Learned estimates of DFT results for materials that may not exist (not simulated directly)

When Pt3 Zn3 Zr14 [I422] is calculated with ML-r2SCAN, the Debye characteristic temperature is 232 K.

When Ba1 Ir4 La8 [I4/m] is calculated with ML-r2SCAN, the Debye characteristic temperature is 129 K.

We ran ML-r2SCAN+rVV10 on Al1 Ba2 Sb1 Te2 [Pnma] and found that its Debye characteristic temperature is 185 K.

We ran ML-r2SCAN+U on Cu2 La2 O5 [Pm] and found that its Debye characteristic temperature is 370 K.

When Hf8 Pt8 S1 Se7 [C2/m] is calculated with ML-r2SCAN, the Debye characteristic temperature is 215 K.

We ran ML-r2SCAN on Ac2 Au6 Co3 Cr3 Zn10 [Pmm2] and found that its Debye characteristic temperature is 252 K.

We ran ML-r2SCAN+U on Ca4 Co2 Mn11 O32 Ti3 [P4_2mc] and found that its Debye characteristic temperature is 642 K.

We ran ML-r2SCAN on C2 Co2 Sr1 [I4/mmm] and found that its Debye characteristic temperature is 518 K.

We ran ML-r2SCAN on Bi1 Eu2 Pd6 [P1] and found that its Debye characteristic temperature is 196 K.

We ran ML-r2SCAN+U on Ge2 Mn1 O7 Sr2 [P2_1/c] and found that its Debye characteristic temperature is 365 K.

We ran ML-r2SCAN on TaCoRuAl [F-43m] and found that its Debye characteristic temperature is 433 K.

We ran ML-r2SCAN on Sc2 Si1 Zn2 [C2/m] and found that its Debye characteristic temperature is 432 K.

We ran ML-r2SCAN on Ir5 S1 Y6 [C2/m] and found that its Debye characteristic temperature is 263 K.

When Au3 Re7 [Pnma] is calculated with ML-r2SCAN, the Debye characteristic temperature is 300 K.

We ran ML-r2SCAN on Sr3LaFe2Ni6 [R3m] and found that its Debye characteristic temperature is 246 K.

When Ir4 Sn1 Ti3 [R-3m] is calculated with ML-r2SCAN, the Debye characteristic temperature is 302 K.

We ran ML-r2SCAN on Ga1 Pd1 Ta1 [P-62m] and found that its Debye characteristic temperature is 342 K.

When Al1 Pd2 Zn1 Zr4 [P4/nmm] is calculated with ML-r2SCAN, the Debye characteristic temperature is 278 K.

We ran ML-r2SCAN+rVV10 on Ga1 Ge1 S3 [C2/m] and found that its Debye characteristic temperature is 257 K.

We ran ML-r2SCAN on B4 Be2 Fe5 Ni3 Pd4 [Pm] and found that its Debye characteristic temperature is 484 K.

When Cr1 Mn2 S6 [P-1] is calculated with ML-r2SCAN+rVV10, the Debye characteristic temperature is 307 K.

We ran ML-r2SCAN on Ba7W4O19 [C2/m] and found that its Debye characteristic temperature is 336 K.

We ran ML-r2SCAN on F7 Rb3 Th1 [Cm] and found that its Debye characteristic temperature is 208 K.

We ran ML-r2SCAN on Fe1 Mo1 Ni1 W1 [Pmmm] and found that its Debye characteristic temperature is 406 K.